Approximate values from a learned model for real and hypothetical materials (not simulated directly)

According to ML-DFT-r2SCAN, dirhodium trisulfate [R$\bar{3}$] has a ν of the strongest IR band of 1051 cm^-1.
According to ML-r2SCAN+U and HSE06, Sr$_2$LaYCr$_2$Fe$_2$O$_{12}$ [Pc] has a ν of the strongest IR band of 259 cm^-1.